Surrogate-model predictions

Crystal & Symmetry & Case & Functional & Remark & Result \\
\hline
rutile SnO2 & P42/mnm & Ga on Sn's site next to interstitial Cu & ML-estimated DFT-HSE06 & shallow levels aren't counted & trap level Et − Ev (0/+) 2.15 eV \\
zinc-blende BN & - & (Y_B–C_N) defect complex & ML-predicted DFT-HSE06 & - & complex binding energy (energy cost of separating the pair) for C_N⁺ + Y_B²⁺ ⇌ (C_N-Y_B)³⁺ 1.62 eV \\
ceria (CeO₂) & - & (v_O–F_O) defect complex & ML-estimated DFT-HSE06 & shallow levels aren't counted & trap level Et − Ev (2+/3+) 2.75 eV \\
cuprite (Cu₂O) & - & (Fᵢ–Sn_Cu) defect complex & ML-DFT-HSE06 & - & complex binding energy (energy cost of separating the pair) for neutral pair from neutral constituents 2.21 eV \\
alpha-quartz SiO2 & P3221 & Hf on Si's site next to Na on Si's site & surrogate DFT-HSE06 & shallow levels aren't counted & trap level Et − Ev (3-/2-) 4.27 eV \\
hexagonal La₂O₃ & - & (Cuᵢ–v_O) defect complex & surrogate DFT-HSE06 & shallow levels aren't counted & trap level Et − Ev (3+/4+) 1.5 eV \\
wurtzite GaN & - & (Naᵢ–Crᵢ) defect complex & surrogate DFT-HSE06 & shallow levels aren't counted & trap level Et − Ev (+/2+) 2.21 eV \\
m-HfO₂ & - & (Mnᵢ–Li_Hf) defect complex & ML-DFT-HSE06 & - & complex binding energy (energy cost of separating the pair) for Li_Hf⁻ + Mnᵢ²⁺ ⇌ (Li_Hf-Mnᵢ)⁺ 4.36 eV \\